Formula & Method & Result \\
\hline
SiSe$_2$(010) (Ibam)/InAs(100) (F$\bar{4}$3m) heterojunction & ML-r2SCAN+rVV10 with HSE06 band edges & VBM of SiSe$_2$ relative to InAs -1.92 eV \\
KF(100) (Fm$\bar{3}$m)/Te(10$\bar{1}$0) (P3$_1$21) heterojunction & ML-r2SCAN+rVV10 with HSE06 band edges & VBM of KF relative to Te -3.57 eV \\
SrS(100) (Fm$\bar{3}$m)/ScAl$_3$N$_4$(010) (Cm) [wurtzite (11-20)] heterojunction & ML-r2SCAN+rVV10 with HSE06 band edges & VBM of SrS relative to ScAl$_3$N$_4$ 0.22 eV \\
SrZn$_2$P$_2$(0001) (P$\bar{3}$m1)/HfSiO$_4$(100) (I4$_1$/amd) heterojunction & ML-r2SCAN+rVV10 with HSE06 band edges & VBM of SrZn$_2$P$_2$ relative to HfSiO$_4$ 4.44 eV \\